formula; symmetry; system; functional; remark; result
largely disordered MgNb on an a-Al2O3 substrate; -; -; ML-r2SCAN meta-GGA; "a learned potential made the glass; this method failed a lab check"; effective work function 3.44 eV
amorphous Pb–Zr–Mg–Sr–O–N (16.3 at.% Pb, 15.9 at.% Zr, 7.3 at.% Mg, 3.4 at.% Sr, 53.7 at.% O and 3.4 at.% N); -; -; ML-r2SCAN+rVV10; a learned potential made the glass; density 6.30 g/cm³
amorphous SiO2/HfO2 with a mixed-oxide dipole layer (50% Lu, 50% Nb, 3.6×10¹⁴ cations/cm²); -; -; ML-r2SCAN meta-GGA; "a learned potential made the glass; this method failed a lab check; the HfO2 is largely crystalline"; threshold shift -0.066 V
YTaC2; R-3m, No. 166; (0001) surface; ML-r2SCAN meta-GGA; -; work function 2.49 eV
Li2CaMn3O8; R-3m; -; ML-r2SCAN+U; -; formation energy -2.25 eV/atom
AlAs/GaAsP (P fraction 0.4375) on GaAs(001); -; -; ML-HSE06 with spin–orbit coupling; this method failed a lab check; electron barrier from the first layer into the second 0.17 eV
Amm2 BaTiO3(100) on F-43m ZnTe(110); -; -; ML-r2SCAN+rVV10 with HSE06 band edges; -; valence offset (film less substrate) -2.46 eV
SrClF; P4/nmm, No. 129; -; ML-r2SCAN meta-GGA; without LO-TO splitting; highest zone-center phonon frequency 312 cm-1
crystalline CuZn on amorphous HfSiO4 with 2 O/nm² between them; -; -; ML-r2SCAN meta-GGA; a learned potential made the glass; unrelaxed work of separation 1.27 J/m²
amorphous (Bi2O3)0.393(Ta2O5)0.316(HfO2)0.291; -; -; ML-r2SCAN+rVV10; a learned potential made the glass; formation energy -2.51 eV/atom
Mo3Ge(100)/Sr3Sn2O7(100) stack; -; -; ML-r2SCAN+rVV10 with HSE06 band edges; this method failed a lab check; electron barrier 0.09 eV
ZrB2 on a CdZnTe2(001) substrate; -; -; ML-r2SCAN meta-GGA; -; interface energy 1.63 J/m²
NaCaGa3P4; Pmm2, No. 25; -; ML-r2SCAN meta-GGA; -; formation energy -0.68 eV/atom
Sr3LaScN4; P-1; La and Sr on each other's sites, charge: 0; ML-r2SCAN meta-GGA; -; energy to exchange two nearby atoms 0.07 eV
La3AuSnS7; P63; -; ML-HSE06 hybrid DFT; -; electronic permittivity 6.63
BP(110)/YScO3(110) junction, coincidence cell 4; -; -; ML-r2SCAN+rVV10 with HSE06 band edges; -; valence offset (film less substrate) 3.18 eV
CaP2S6; Cc, No. 9; -; ML-TASK; -; estimated band gap 3.12 eV
Be3GePN5; Pna21, No. 33; -; ML-r2SCAN and HSE06; -; electronic permittivity 4.35
Mo3S4 on an O-terminated diamond(111) substrate; -; -; ML-r2SCAN with HSE06 band edges; this method failed a lab check; electron barrier 3.44 eV
amorphous B67Ba26Al7 oxide; -; -; ML-r2SCAN meta-GGA; a learned potential made the glass; static dielectric constant 7.8
TiAl(101)/fluorite-type CdF2(111); -; -; ML-r2SCAN+rVV10 with HSE06 band edges; -; electron barrier 0.10 eV
ZnAlSbTe; Pmn21, No. 31; -; ML-HSE06 hybrid DFT; -; estimated band gap 2.06 eV
Ca2Hf6AgAuN2; C2, No. 5; -; ML-r2SCAN meta-GGA; -; plasma frequency 2.16 eV
Pt3Ta on amorphous HfSiO4; -; -; ML-r2SCAN meta-GGA; "a learned potential made the glass; this method failed a lab check"; effective work function 4.89 eV